crystal & symmetry & functional & remark & minimum lattice thermal conductivity κ$_{min}$ [W/(m K)] \\
\hline
Na4CaSe3 & I4/mcm & ML-r²SCAN+rVV10 & - & 0.612 \\
Sr$_3$ZnTiWO$_9$ & P6$_3$mc & ML-r2SCAN & - & 1.18 \\
ScGaO$_3$ & P6$_3$cm & ML-r2SCAN & - & 1.89 \\
Y$_6$Sc$_9$CoRh$_2$ & P2$_1$/c & ML-r2SCAN & probably metallic, and in good metals electrons carry most of the heat & 0.591 \\
ZrTa2N & Cmmm & ML-r2SCAN & probably metallic, and in good metals electrons carry most of the heat & 0.96 \\
BaHfF$_7$ & P2$_1$ & ML-r2SCAN & - & 0.634 \\
RbTbO$_2$ & R-3m & ML-r²SCAN+rVV10 & - & 0.87 \\
Y$_4$PdTi & I422 & ML-r2SCAN & probably metallic, and in good metals electrons carry most of the heat & 0.471 \\
CaHf$_2$ & I4/mmm & ML-r2SCAN & probably metallic, and in good metals electrons carry most of the heat & 0.454 \\
AcCd & Pm-3m & ML-r2SCAN & probably metallic, and in good metals electrons carry most of the heat & 0.310 \\
ScNi$_3$Ga$_2$ & Cmmm & ML-r2SCAN & probably metallic, and in good metals electrons carry most of the heat & 1.11 \\
B$_6$H$_{10}$Al & P2$_1$2$_1$2$_1$ & ML-r²SCAN+rVV10 & - & 1.15 \\
YbMn$_6$Ge$_6$ & P6/mmm & ML-r2SCAN & probably metallic, and in good metals electrons carry most of the heat & 1.15 \\
Co$_{10}$NiGe$_7$B$_3$ & R-3m & ML-r2SCAN & probably metallic, and in good metals electrons carry most of the heat & 1.42 \\
Ba$_2$MgIn$_4$GeSe$_{12}$ & P3m1 & ML-r²SCAN+rVV10 & - & 0.408 \\
CoCrAsO$_6$ & P-31c & ML-r²SCAN+U & probably metallic, and in good metals electrons carry most of the heat & 1.85 \\
La2Rh6NbB & I4mm & ML-r2SCAN & probably metallic, and in good metals electrons carry most of the heat & 0.781 \\
Rh$_4$AuIn$_5$ & P4/mmm & ML-r2SCAN & probably metallic, and in good metals electrons carry most of the heat & 0.661 \\
Ca$_5$MgS$_6$ & C2/m & ML-r2SCAN & - & 1.07 \\
OAuAl$_5$ & P4/mmm & ML-r2SCAN & probably metallic, and in good metals electrons carry most of the heat & 1.01 \\
K$_2$N$_2$O$_5$F$_2$ & C2/c & ML-r2SCAN & - & 0.672 \\
Co$_6$Ge$_2$B & P-62m & ML-r2SCAN & probably metallic, and in good metals electrons carry most of the heat & 1.40 \\
YIn(PO4)2 & I-4m2 & ML-r2SCAN & - & 1.59 \\
La$_2$Pt$_6$GeB & I4mm & ML-r2SCAN & probably metallic, and in good metals electrons carry most of the heat & 0.633 \\